# Approximate values from a learned model for materials that may not exist (not calculations)

| compound | space group | system | functional | remark | result |
|---|---|---|---|---|---|
| tetragonal CaGaSn<sub>2</sub> | P4/mmm | - | ML-r2SCAN meta-GGA | - | reflectance (λ = 633 nm) 78.9 % |
| trinickel boride/Cd<sub>2</sub>SeTe (001) | - | - | ML-r2SCAN with HSE06 band edges | this method failed a lab check | p-type Schottky barrier 0.97 eV |
| tetragonal BaCa<sub>2</sub>MgRh | P4/mmm | - | ML-r2SCAN meta-GGA | - | imaginary dielectric function ε<sub>2</sub>(633 nm) 11.1 |
| monoclinic SrLiBiSe<sub>3</sub> | P2<sub>1</sub>/m | - | ML-r2SCAN+rVV10 | - | splitting of the top two valence bands 0.143 eV |
| monoclinic CdGe<sub>4</sub>O<sub>9</sub> | C2 | - | ML-r2SCAN meta-GGA | - | highest thickness coupling coefficient k_t² 5.97 % |
| monoclinic Ca<sub>3</sub>In<sub>2</sub>Br<sub>8</sub> | C2/m | - | ML-r2SCAN+U+rVV10 shifted to the HSE06 gap | - | photon energy hν at the 10 per micron onset of direct absorption 4.52 eV |
| rhombohedral CaNpBr<sub>6</sub> | R-3 | - | ML-r2SCAN+rVV10 | - | hole mass parallel to the c-axis 6.6 m_0 |
| orthorhombic Ca<sub>3</sub>CuSn<sub>2</sub> | Pnma | - | ML-r2SCAN meta-GGA | - | spin polarization at E<sub>F</sub> -5 % |
| orthorhombic La<sub>2</sub>Sc<sub>2</sub>Ag<sub>7</sub> | Cmcm | - | ML-r2SCAN meta-GGA | - | VLT (10 nm film) 36.5 % |
| trigonal Th<sub>2</sub>PON | P3m1 | at 300 K | ML-r2SCAN meta-GGA | - | κ<sub>L</sub> 14.0 W/(m·K) |
| orthorhombic CeNiGa | Immm | - | ML-r2SCAN meta-GGA | - | wavelength of the dip in reflectivity 494 nm |
| Os3As2S4 | P21/c | - | ML-r2SCAN+rVV10 | - | E 315 GPa |